Machine-learning estimates for possibly hypothetical materials:

[ML-r²SCAN] B₂Fe₉N₁₇Sr₉ (No. 2): r2SCAN electronic dielectric constant = 8
[ML-r²SCAN] CaRuRhP2 (I-4m2): ωp = 3.8 eV
[ML-HSE06] Ti4V4HgO16 (Pc): optical permittivity ε_opt = 6.0
[ML-r²SCAN] ScSr₂ (No. 164): bulk modulus = 16 GPa
[ML-r²SCAN] Ag₂Se₃Si (No. 44): shear elastic modulus = 12 GPa
[ML-r²SCAN] LiLaZn2Si2 (P-3m1): bulk modulus = 74 GPa
[ML-r²SCAN] Nb3Sn on CdTe(001): specific interfacial energy = 0.7 J m⁻²
[ML-HSE06] C₈H₆F₃NO (No. 2): estimated band-gap energy = 4.2 eV
[ML-r2SCAN+rVV10] amorphous Si61Ge14Ir14Ti11 oxide (remark: a learned potential made the glass): Young's modulus = 63 GPa
[an ML model of a dielectric-dependent hybrid + spin-orbit coupling] β-Al0.75In0.25GaO3/β-AlGaO3 on β-Al1.25Ga0.75O3(001) (remark: this method failed a lab check): CBM of the second layer relative to the first layer = 0.6 eV
[ML-r2SCAN+rVV10] Ba₂ClN (No. 166): mh* = 2.9 m_e
[ML-r2SCAN+rVV10] O₂Sb₂Se (No. 11): mh* = 1.0 m_e